Surrogate-model predictions

According to ML-predicted r²SCAN+rVV10, P-3m1 PtTe2(0001) on top of P6_3mc PbI2(0001) [4H polytype] (remark: this method failed a lab check: work of separation) has a work of separation of 0.2 J m⁻².
According to ML-predicted r²SCAN+rVV10, C2/m NbTe2(20-1) on top of Pmmn TaNi3(010) has a work of separation of 2.2 J m⁻².
According to ML-predicted r²SCAN+rVV10, F-43m AgI(110) on top of Pnma LaInO3(100) has a work of separation of 0.5 J m⁻².
At the ML-predicted r²SCAN+rVV10 level, Ag(001) in contact with Ti2N(110) (remark: this method has passed no lab check, and failed one on pairs that react) shows a work of separation of 2.6 J m⁻².
According to ML-predicted r²SCAN+rVV10, Pnma MoO3(100) on top of Pnma YCuS2(100) has a work of separation of 0.6 J m⁻².
At the ML-predicted r²SCAN+rVV10 level, Fd-3m Bi2Ru2O7(111) on top of Fm-3m Mg2Sn(111) (remark: this method failed a lab check: work of separation) shows a work of separation of 1.8 J m⁻².
According to ML-predicted r²SCAN+rVV10, Fm-3m InTe(100) on top of P4_2/mmc PtS(101) (remark: this method failed a lab check: work of separation) has a work of separation of 1.1 J m⁻².
According to ML-predicted r²SCAN+rVV10, Fm-3m RbI(100) on top of Pnma SrHfO3(010) has a work of separation of 0.5 J m⁻².
At the ML-predicted r²SCAN+rVV10 level, P-3m1 NiTe2(0001) on top of P-6m2 MoP(10-11) shows a work of separation of 1.7 J m⁻².
According to ML-predicted r²SCAN+rVV10, AgMg(110) in contact with C54-type TiSi2(111) (remark: this method has passed no lab check, and failed one on pairs that react) has a work of separation of 1.6 J m⁻².
According to ML-predicted r²SCAN+rVV10, Fm-3m Pd(111) on Pnma SrCO3(100) (remark: this method failed a lab check: work of separation) has a work of separation of 0.8 J m⁻².
At the ML-predicted r²SCAN+rVV10 level, Ru(0001) on KBr(001) (rock salt structure) (remark: this method failed a lab check: a work of adhesion's change between two substrates) shows a work of separation of 0.6 J m⁻².